| crystal | space group | system | method | deepest defect level measured from the nearest band edge [eV] |
|---|---|---|---|---|
| Bi<sub>12</sub>SnO<sub>20</sub> | I23 | manganese replacing tin | ML-r²SCAN, against HSE06's band edges | 1.41 |